Estimated by a model fitted to DFT

Ni migration by the interstitial mechanism in ZnO (space group P63mc) (wurtzite, charge +1) was studied in ML-estimated HSE06, where its migration barrier equals 0.42 eV. Interstitial B (Bᵢ) diffusion in cubic Si (space group Fd-3m) (diamond-cubic, neutral) was studied in ML-HSE06, where its migration barrier equals 0.79 eV. Interstitial Br (Brᵢ) diffusion in cubic Y₃Al₅O₁₂ (space group Ia-3d) (garnet, +1 charge state) was studied in ML-estimated HSE06, where its migration barrier equals 1.1 eV. Interstitial vanadium diffusion in tetragonal TiO₂ (space group P4₂/mnm) (rutile, +3 charge state) was studied in ML-estimated r2SCAN, where its migration barrier equals 1.2 eV.